Within ML-HSE06, substitutional cobalt on the magnesium site in wurtzite-stannite Cu2MgSiSe4 (remark: further charges may be stable) is found to have a (0/−1) defect level above the top of the valence band of 1.58 eV.
Within ML-HSE06, a phosphorus antisite on the strontium site in NaSrP (space group F-43m) (remark: further charges may be stable) is found to have a (0/−1) defect level above the top of the valence band of 1.44 eV.
Substitutional silicon on the antimony site in CoSbO4 (space group C2/m) was studied in ML-HSE06 (remark: further charges may be stable), where its (0/−1) defect level above the top of the valence band equals 1.25 eV.
Zn vacancy in Zn3GaAlSe6 (space group R3) was studied in ML-r²SCAN with HSE06 band edges (remark: further charges may be stable), where its (0/−1) defect level above the top of the valence band equals 0.92 eV.
Substitutional cobalt on the zirconium site in Zr3Sn2Se8 (space group C2/m) was studied in ML-r²SCAN+rVV10 with HSE06 band edges (remark: further charges may be stable), where its (0/−1) defect level above the top of the valence band equals 0.04 eV.
A missing lead atom in ZnPbF6 (space group R-3) was studied in ML-HSE06 (remark: further charges may be stable), where its (0/−1) defect level above the top of the valence band equals 2.54 eV.
Within ML-DD-RSH-CAM, a missing silver atom in La3AgSnS7 (space group P63) (remark: further charges may be stable) is found to have a (0/−1) defect level above the top of the valence band of 0.73 eV.
Within ML-r²SCAN with HSE06 band edges, Ag vacancy in Ag2KTaO4 (space group I-4) (remark: further charges may be stable) is found to have a (0/−1) defect level above the top of the valence band of 0.99 eV.
Substitutional carbon on the antimony site in ZnAlSbTe (space group R3m) was studied in ML-r²SCAN+rVV10 with HSE06 band edges (remark: further charges may be stable), where its (0/−1) defect level above the top of the valence band equals 0.04 eV.
Substitutional gadolinium on the zinc site in zinc(II) sulfide (space group F-43m) was studied in ML-r²SCAN with HSE06 band edges (remark: further charges may be stable; 4f levels left out), where its (0/−1) defect level above the top of the valence band equals 3.37 eV.
Substitutional lithium on the calcium site in CaHgTe2 (space group Cm) was studied in ML-r²SCAN+rVV10 with HSE06 band edges (remark: further charges may be stable), where its (0/−1) defect level above the top of the valence band equals 0.09 eV.
Within ML-DD-RSH-CAM, Ga on Sn's site in Ag2CdSnSe3S (space group Cm) (remark: further charges may be stable) is found to have a (0/−1) defect level above the top of the valence band of 0.11 eV.